Surrogate-model predictions

Task: estimate the ML-predicted DFT-HSE06 result for Zr-site As neighboring Zr-site Cu in monoclinic zirconia (remark: shallow levels aren't counted).
Answer: transition level above valence band (+2/+1) 0.39 eV

Task: estimate the ML-estimated DFT-HSE06 result for Na on Si's site next to a vacancy of Hf in HfSiO4 (space group I41/amd) (remark: shallow levels aren't counted).
Answer: transition level above valence band (-3/-5) 3.07 eV

Task: estimate the surrogate DFT-HSE06 result for Si-site Bi neighboring C-site Pd in 4H-silicon carbide (remark: shallow levels aren't counted).
Answer: transition level above valence band (+2/+1) 0.79 eV

Q: What does surrogate DFT-HSE06 give for As on O's site next to Li on Al's site in α-Al2O3 (space group R-3c) (remark: shallow levels aren't counted)?
A: The transition level above valence band (0/-1) is 2.95 eV.